Read every value below as a machine-learned estimate of what the stated method would give, not as a calculation or measurement. Some random noise has been added.

Estimated work of separation after relaxation for Cu3Au(111) on Al-ended Ti2AlN(0001) (211 MAX structure) with 7.0e14 N atoms per square centimetre trapped beneath the film (remark: not checked against measurements) (ML-r2SCAN): 1.6 J/m².
If you need the defect binding energy (pair and separate parts all uncharged, positive means bound) for silicon containing the Ru interstitial and substitutional B as nearest neighbours, ML-HSE06 gives 1.0 eV.
Method: ML-HSE06; property: pair binding energy; structure: Bi on the C sublattice in the first coordination shell of the Mo_i defect in 4H-SiC (remark: all defects neutral); value: 0.84 eV.
According to ML-HSE06, the binding energy for one Sb atom in place of a host Ga atom next to W at an interstitial site in wurtzite GaN (remark: all defects neutral) equals 0.4 eV.
System: Au(001) on bixbyite-type In2O3(110) with C at an areal density of 13.8 nm^-2 between them (remark: not checked against measurements); functional: ML-r2SCAN; relaxed adhesion energy (work per area to split the interface, minimized over which surface keeps the impurity): 0.62 J/m².
If ML-HSE06 is used for a single Fe interstitial adjacent to substitutional Pd on the Ge site in SiGe, ordered as zinc blende (the real alloy is random), the resulting binding energy (neutral pair relative to its separate neutral parts, positive if bound) is 1.4 eV.
For a pair of adjacent defects in Si (Fd-3m) comprising a single Ag atom replacing Si and one W atom in place of a host Si atom, the binding energy (cost of moving the two defects far apart, all species neutral) at the ML-HSE06 level of theory is 0.8 eV.
The ML-HSE06 number for the binding energy of an extra Pd atom between lattice sites and O occupying one Si site on neighbouring sites in silicon (remark: all defects neutral) is 2.3 eV.
Turning to a single O interstitial at the interface that Si(001) forms with alpha-FeSi2 (tetragonal) (remark: an idealized interface), the ML-r2SCAN best-site segregation energy (interface minus semiconductor interior) amounts to -0.80 eV.
For the interface segregation energy (referenced to the dopant inside the semiconductor, negative if the best interface site attracts it) of interstitial Fe located at the Si(001)/amorphous La0.8Si0.2O1.6 boundary (remark: an idealized interface; a learned potential made the glass), ML-r2SCAN yields -0.1 eV.
Estimated capture energy (drop in energy on adding one neutral interstitial to the neutral cluster) for the complex formed when the Cl interstitial joins a dopant-vacancy complex of composition Mg4V in Si (Fd-3m) (ML-HSE06): about 5.24 eV.
Applied to diamond containing Ru at an interstitial site and interstitial Pt as nearest neighbours, ML-HSE06 gives the association energy (energy released on pairing, with all species neutral) as 6.1 eV.
Estimated relaxed work of separation (impurity left on the energetically preferred surface) for the Au(001)/MnP-type IrSi(011) stack with an amount of Ti equivalent to 2/3 ML between the layers (remark: this method has passed no lab check, and failed one on pairs that react) (ML-r2SCAN+rVV10): about 4.0 J/m2.
Question: For the complex formed when a single F interstitial joins the vacancy-dopant cluster S2V in silicon, what is the interstitial binding energy (relative to the existing neutral cluster and a distant neutral interstitial, positive if bound) in ML-HSE06? Answer: 2.9 eV.
Entry for one Hf atom in an interstitial position and the O_Si substitutional defect on neighbouring sites in silicon (remark: all defects neutral): ML-HSE06 defect-defect binding energy = 2.6 eV.
